Estimates, from a fitted model

Columns: ML-estimated thermal conductivity [W/(m K)]; ML-estimated melting point T_m [K]; ML-estimated volume per atom [Å³]
F-43m Mn₀.₉₁Be₀.₀₉Te, 2.28 1285 27.8
InLi₃P₂, 5.4 1278 17.66
Nb₃Se₆V, 2.27 1653 19.53
NiPZr, 11.4 1993 14.12
Ag₂FeO₅Tl₂Tm, 1.20 1139 15.50
Ba₀.₄₆Sr₀.₅₄F₂, 3.54 1540 17.84
NiTaTe₂, 2.69 1396 22.4
Ba₆Cd₂₅Se₂₇, 0.91 1363 28.2